Wherever a method is named below, the value is a machine-learned estimate of what it would give, not a calculation or measurement. Some random noise has been added.

For reference, the ML-estimated HSE06 pair binding energy for an extra C atom between lattice sites immediately neighbouring the Cu_i defect in zinc-blende GaAs (remark: all defects neutral) is 1.3 eV.
Property: defect-defect binding energy; system: Au on the Be sublattice and the vanadium interstitial in adjacent positions in the BeO lattice (remark: all defects neutral); ML-estimated HSE06 value: 6.4 eV.
For quartz-type GeO2 containing Mn at a site normally held by Ge and the Hf-on-Ge substitution as nearest neighbours (remark: all defects neutral), the ML-estimated HSE06 defect-defect binding energy is 1.4 eV.
System: a pair of adjacent defects in litharge-type SnO comprising a single P atom replacing Sn and substitutional Br on the O site; functional: ML-estimated HSE06; pairing energy (isolated neutral defects minus neutral pair, positive if bound): 1.0 eV.
At the ML-estimated HSE06 level, the complex binding energy (sum of the two neutral formation energies minus that of the neutral pair) for substitutional In on the Mg site and C at an interstitial site in adjacent positions in the rock-salt MgO lattice is about 4.2 eV.
We report the ML-estimated HSE06 association energy (energy released on pairing, with all species neutral) for the O adatom with Br occupying one S site as its nearest neighbour in monolayer WS2 as 1.6 eV.
ML-estimated HSE06 binding energy (separated minus paired, all defects neutral) for the nearest-neighbour pair of a vacant Mg site and Ba on the Mg sublattice in MgO: 0.3 eV.
Checked the ML-estimated HSE06 defect binding energy (pair and separate parts all uncharged, positive means bound) for rutile TiO2 with interstitial Sc sitting right next to the Cr-on-Ti substitution and got 2.57 eV.
Method: ML-estimated HSE06; property: pairwise binding energy; structure: the nearest-neighbour pair of Be occupying one Si site and substitutional P on the O site in SiO2 (P3221) (remark: all defects neutral); value: 4.87 eV.
At the ML-estimated HSE06 level, the pair binding energy (neutral charge states, negative if unbound) for the Zn interstitial in the first coordination shell of one W atom in an interstitial position in bixbyite Y2O3 is 1.0 eV.
What does ML-estimated HSE06 give for the pair binding energy of Ni at an interstitial site adjacent to the As_C substitutional defect in SiC (P63mc) (remark: all defects neutral)? 0.7 eV.
If you need the neutral-pair binding energy for a complex of In on the Al sublattice and one Pt atom in an interstitial position at nearest-neighbour separation in wurtzite AlN, ML-estimated HSE06 gives about 1.0 eV.
Here the defect-pair binding energy (all species neutral, positive for attraction) for the S_i defect and P at a site normally held by Ti side by side in tetragonal SrTiO3 is given by ML-estimated HSE06 as 3.80 eV.
